Predictions of a model fitted to DFT for real and hypothetical materials.

With an ML model of the study of a defect (r2SCAN+rVV10, against HSE06's band edges), we obtain for the point defect H_i in trigonal Bi4As2Se3 (No. 164) (remark: further charges may be stable) an E_f(defect) at EF = (EV + EC)/2 for the most favorable chemical potentials of 0.91 eV.